Formula; Theory; Wad (unrelaxed) [J/m^2]
Bi₂Se₃ monolayer supported on CoSi₂(110); ML-r2SCAN+rVV10; 1.5
monolayer α-In2Se3 (tetrahedral In down) on TiN(100); ML-r2SCAN+rVV10; 0.6
HfSe₂ monolayer supported on TiN(110); ML-r2SCAN+rVV10; 1.4
WSSe monolayer (Se side down) supported on PtTe; ML-r2SCAN+rVV10; 0.3
monolayer BiOI on Pt(100); ML-r2SCAN+rVV10; 1.0
BiOCl monolayer supported on Tl(0001); ML-r2SCAN+rVV10; 0.3
PdSe₂ monolayer supported on NbSe₂; ML-r2SCAN+rVV10; 0.3
WSi₂N₄ monolayer supported on MoSi₂(110); ML-r2SCAN+rVV10; 0.4
Bi₂Se₃ monolayer supported on PdBi₂; ML-r2SCAN+rVV10; 0.4
monolayer PdS2 on ZrC(100); ML-r2SCAN+rVV10; 0.8
monolayer PbI2 on 1T-TaSe2; ML-r2SCAN+rVV10; 0.2
BiOCl monolayer supported on Au(110); ML-r2SCAN+rVV10; 0.4